Estimated by a model fitted to DFT

We ran estimated HSE on As_Zn–C_Zn in ZnTe (F-43m) (remark: shallow levels aren't counted) and found that its (3+/+) charge transition level above the VBM is 0.45 eV.
When Li_Mo–Mn_i in molybdenite (MoS2) (P63/mmc) is calculated with estimated HSE (remark: shallow levels aren't counted), the (+/0) charge transition level above the VBM is 0.01 eV.
We ran ML-predicted HSE on a defect pair of Ga at the Si position and vanadium at the Si position in 4H-SiC (P63mc) (remark: shallow levels aren't counted) and found that its (-/2-) charge transition level above the VBM is 2.56 eV.
When Ga on As's site next to interstitial Ni in zinc-blende GaAs (F-43m) is calculated with surrogate HSE (remark: shallow levels aren't counted), the (0/-) charge transition level above the VBM is 0.76 eV.
We ran ML-estimated HSE on Zn on Ga's site next to interstitial O in InGaZnO4 (P2/m) (an ordered alloy) (remark: shallow levels aren't counted) and found that its (0/-) charge transition level above the VBM is 1.4 eV.
We ran ML-predicted HSE on Fe on Hf's site next to Sc on Si's site in HfSiO4 (I41/amd) (remark: shallow levels aren't counted) and found that its (+/0) charge transition level above the VBM is 0.67 eV.
When Te_Ge–Li_i in diamond-cubic Ge (Fd-3m) is calculated with ML-predicted HSE (remark: shallow levels aren't counted), the (3+/+) charge transition level above the VBM is 0.44 eV.
We ran estimated HSE on La_O–Va_La in hexagonal La2O3 (P-3m1) (remark: shallow levels aren't counted) and found that its (5+/4+) charge transition level above the VBM is 0.43 eV.
We ran estimated HSE on In on Hf's site next to Ni on Hf's site in monoclinic HfO2 (P21/c) (remark: shallow levels aren't counted) and found that its (-/2-) charge transition level above the VBM is 1.8 eV.
We ran surrogate HSE on Ge_Hf–Lu_Zr in ZrHfO4 (Pc) (ordered arrangement of the alloy atoms) (remark: shallow levels aren't counted) and found that its (0/-) charge transition level above the VBM is 0.83 eV.
When Ga on Zr's site next to interstitial Co in monoclinic ZrO2 (P21/c) is calculated with surrogate HSE (remark: shallow levels aren't counted), the (2+/+) charge transition level above the VBM is 1.56 eV.
When a defect pair of Ge at the Y position and a vanadium interstitial defect in cubic Y2O3 (Ia-3) is calculated with estimated HSE (remark: shallow levels aren't counted), the (2+/+) charge transition level above the VBM is 2.98 eV.